# Machine-learning estimates for real and hypothetical materials (not first-principles results)

Formula & Symmetry & Functional & Static dielectric constant \\
\hline
Cu2HgSiTe3S & Cm & ML-r2SCAN & 17.1 \\
CuPSe3F6 & C2/m & ML-r2SCAN and r2SCAN+rVV10 & 6.53 \\
CsBrO3 & P-42m & ML-r2SCAN & 5.79 \\
K3TiMo2F12 & Pbcn & ML-r2SCAN+U and HSE06 & 6.8 \\
Tl5BrF4 & C2/m & ML-r2SCAN and r2SCAN+rVV10 & 20.7 \\
Sr2(H2PO3)2(C2O4) & C2/c & ML-r2SCAN and r2SCAN+rVV10 & 6.01 \\
Rb2KNpSe4 & P2/m & ML-r2SCAN & 10.8 \\
BaSnTeO6 & P312 & ML-r2SCAN+U and HSE06 & 9.1 \\